# Properties predicted by machine learning for materials that may not exist (not calculations)

the AlGaSb (Al fraction 0.5625)/InAlAs (In fraction 0.5625) heterojunction, (001) orientation, at the in-plane lattice constant of GaSb was studied in ML-HSE06+SOC (remark: this method failed a lab check), where its conduction band discontinuity ΔEc (positive if higher in In₀.₅₆₂₅Al₀.₄₃₇₅As) equals -0.82 eV. Within ML-r2SCAN with HSE06 band edges, a lithium substitutional on gadolinium in GdTiO₃Cl (C2/m) (in the growth limit that most favours this defect) (remark: further charges may be stable) is found to have a defect formation energy E^f for a mid-gap Fermi level of 1.62 eV. LiLa₂RuO₆ (P2₁/c) was studied in ML-G0W0 with spin-orbit coupling, where its estimated energy gap equals 2.48 eV. The (100) surface of WOI₂Br₂ (C2/c) was studied in ML-DFT-PBEsol, where its E_surf equals 0.06 J/m^2.